Estimates for ideal, clean interfaces

C2/m Ni3Sn4(100) on R-3m LiRhO2(0001) by ML-estimated r²SCAN+rVV10 (remark: this method failed a lab check: work of separation) -> work of separation (WoS) 1.5 J/m2
bcc Cr(100)/cubic CuBr(100) by ML-estimated r²SCAN+rVV10 (remark: this method failed a lab check: work of separation) -> work of separation (WoS) 1.5 J/m2
hexagonal SrCuAs(10-10)/orthorhombic BaCeO3(010) by ML-estimated r²SCAN+rVV10 -> work of separation (WoS) 0.9 J/m2
CrB-type TaB(010)/rhombohedral Bi(01-12) by ML-estimated r²SCAN+rVV10 -> work of separation (WoS) 2.9 J/m2
Fm-3m Th(100) on Pm-3m ZrRu(100) by ML-estimated r²SCAN+rVV10 -> work of separation (WoS) 4.5 J/m2
R-3m Ba2PCl(01-12) on Pnma YCuS2(001) by ML-estimated r²SCAN+rVV10 -> work of separation (WoS) 0.6 J/m2
R-3m TlBiS2(0001) on P-421m BaS3(100) by ML-estimated r²SCAN+rVV10 -> work of separation (WoS) 0.4 J/m2
orthorhombic Y4C5(010)/rhombohedral SrSn2As2(0001) by ML-estimated r²SCAN+rVV10 -> work of separation (WoS) 1.2 J/m2
La(001)/MgWO4(010) (wolframite structure) by ML-estimated r²SCAN+rVV10 (remark: this method failed a lab check: a work of adhesion's change between two substrates) -> interfacial cleavage energy 1.4 J/m2
hexagonal LaCu2(10-10)/tetragonal TiAl(101) by ML-estimated r²SCAN+rVV10 -> work of separation (WoS) 2.9 J/m2
hexagonal PtSb(10-10)/cubic BaZrO3(100) by ML-estimated r²SCAN+rVV10 (remark: this method failed a lab check: work of separation) -> work of separation (WoS) 0.7 J/m2
antifluorite Ir2P(110)/cubic AuZn(110) by ML-estimated r²SCAN+rVV10 -> work of separation (WoS) 2.9 J/m2
monoclinic SrAl4O7(100)/hexagonal BeO(10-10) by ML-estimated r²SCAN+rVV10 -> work of separation (WoS) 1 J/m2
B2 VTc(111)/hexagonal NbSi2(0001) by ML-estimated r²SCAN+rVV10 -> work of separation (WoS) 4.5 J/m2
orthorhombic PtGe(001)/cubic HfN(100) by ML-estimated r²SCAN+rVV10 -> work of separation (WoS) 2.1 J/m2
D03 LaMg3(111)/cubic HfW2(111) by ML-estimated r²SCAN+rVV10 -> work of separation (WoS) 4 J/m2
orthorhombic ScSi(111)/rhombohedral Sr3P2O8(01-15) by ML-estimated r²SCAN+rVV10 (remark: this method failed a lab check: work of separation) -> work of separation (WoS) 1.2 J/m2
Cu(001)/SiO2(110) (rutile structure) by ML-estimated r²SCAN+rVV10 (remark: this method failed a lab check: a work of adhesion's change between two substrates) -> interfacial cleavage energy 0.9 J/m2
rhombohedral CaPtF6(01-12)/trigonal TiS2(0001) by ML-estimated r²SCAN+rVV10 -> work of separation (WoS) 0.2 J/m2
L12 ThRh3(110)/orthorhombic Cr3C2(101) by ML-estimated r²SCAN+rVV10 -> work of separation (WoS) 4.6 J/m2
cubic GaP(100)/monoclinic BiO2(100) by ML-estimated r²SCAN+rVV10 -> work of separation (WoS) 3.9 J/m2
tetragonal Zr3GeO8(001)/half-Heusler LiZnN(110) by ML-estimated r²SCAN+rVV10 -> work of separation (WoS) 1.2 J/m2
hexagonal TaB2(10-11)/hexagonal Co(0001) by ML-estimated r²SCAN+rVV10 -> work of separation (WoS) 4.4 J/m2
tetragonal NbP(101)/GaSe(0001) [P63/mmc] by ML-estimated r²SCAN+rVV10 (remark: this method failed a lab check: work of separation) -> work of separation (WoS) 0.4 J/m2
P4/nmm ZrSiS(001) on Cmcm YSi(010) by ML-estimated r²SCAN+rVV10 -> work of separation (WoS) 1.5 J/m2
cubic ZrB12(110)/α-Ti3SiC2(0001) by ML-estimated r²SCAN+rVV10 -> work of separation (WoS) 5.4 J/m2
fcc Pb(111)/rhombohedral InF3(10-14) by ML-estimated r²SCAN+rVV10 (remark: this method failed a lab check: work of separation) -> work of separation (WoS) 0.8 J/m2
P-3m1 MgCl2(0001) on R-3m TlBiS2(0001) by ML-estimated r²SCAN+rVV10 -> work of separation (WoS) 0.2 J/m2
Ru(0001) on B-ended MoB2(0001) (rhombohedral MoB2 structure) by ML-estimated r²SCAN+rVV10 (remark: this method has passed no lab check, and failed one on pairs that react) -> interfacial cleavage energy 4.7 J/m2
hexagonal Cd(10-10)/α-W(110) by ML-estimated r²SCAN+rVV10 -> work of separation (WoS) 2.9 J/m2
hexagonal Pd2Si(0001)/AuCu3-type TmIn3(111) by ML-estimated r²SCAN+rVV10 -> work of separation (WoS) 2.6 J/m2
Pb(001)/N-ended TaN(11−21) (ε-TaN structure) by ML-estimated r²SCAN+rVV10 (remark: this method has passed no lab check, and failed one on pairs that react) -> interfacial cleavage energy 1.1 J/m2